Rough figures, taken from calculations and perturbed at random.

The electron barrier from the lower sheet into the upper for the antimonene/tungsten disulfide vdW heterojunction, according to approximate r2SCAN+rVV10 with HSE06 band edges, is -0.01 eV.
At the approximate r2SCAN+rVV10 with HSE06 band edges level, the electron barrier from the lower sheet into the upper for the Mo0.5W0.5S2/zirconium diselenide vdW heterojunction is 1.00 eV.
For the MoSeTe/cadmium iodide vdW heterojunction, the approximate r2SCAN+rVV10 with HSE06 band edges electron barrier from the lower sheet into the upper is 0.54 eV.
As for the ZnPS3/phosphorene vdW heterojunction, the electron barrier from the lower sheet into the upper with approximate r2SCAN+rVV10 with HSE06 band edges comes out at about 0.09 eV.
The predicted electron barrier from the lower sheet into the upper for the bismuth selenide/platinum diselenide vdW heterojunction, using approximate r2SCAN+rVV10 with HSE06 band edges, is -1.24 eV.
Estimated electron barrier from the lower sheet into the upper for WTeSe on GeSe (approximate r2SCAN+rVV10 with HSE06 band edges): about -0.49 eV.
Property: electron barrier from the lower sheet into the upper; system: the WTeSe/Mo0.5W0.5Te2 vdW heterojunction; approximate r2SCAN+rVV10 with HSE06 band edges value: 0.0 eV.
System: HfNBr on phosphorene; functional: approximate r2SCAN+rVV10 with HSE06 band edges; electron barrier from the lower sheet into the upper: about -0.12 eV.
Within approximate r2SCAN+rVV10 with HSE06 band edges, the electron barrier from the lower sheet into the upper for the lead iodide/hafnium nitride bromide vdW heterojunction comes to -0.54 eV.
With exchange and correlation described by approximate r2SCAN+rVV10 with HSE06 band edges, the electron barrier from the lower sheet into the upper for the tungsten disulfide/gallium selenide vdW heterojunction is about -0.60 eV.
Approximate r2SCAN+rVV10 with HSE06 band edges predicts the electron barrier from the lower sheet into the upper for the platinum disulfide/Mo0.75W0.25Se2 vdW heterojunction to be -0.33 eV.
The value we adopt for the approximate r2SCAN+rVV10 with HSE06 band edges electron barrier from the lower sheet into the upper of the magnesium thioaluminate/BiBrTe vdW heterojunction is about 1.60 eV.
For the magnesium thioaluminate/zirconium trisulfide vdW heterojunction, we find the approximate r2SCAN+rVV10 with HSE06 band edges electron barrier from the lower sheet into the upper to be 1.59 eV.
We report the approximate r2SCAN+rVV10 with HSE06 band edges electron barrier from the lower sheet into the upper for the germanium monohydride/PtTeSe vdW heterojunction as about 1.4 eV.
For the tin monosulfide/molybdenum disulfide vdW heterojunction, we find the approximate r2SCAN+rVV10 with HSE06 band edges electron barrier from the lower sheet into the upper to be 1.1 eV.
For HfNI on SnSe, we find the approximate r2SCAN+rVV10 with HSE06 band edges electron barrier from the lower sheet into the upper to be about -0.39 eV.
The electron barrier from the lower sheet into the upper that approximate r2SCAN+rVV10 with HSE06 band edges assigns to the molybdenum disulfide/tungsten diselenide vdW heterojunction is -0.6 eV.
For HfS3 on MoSi2N4, the approximate r2SCAN+rVV10 with HSE06 band edges electron barrier from the lower sheet into the upper is about -0.9 eV.
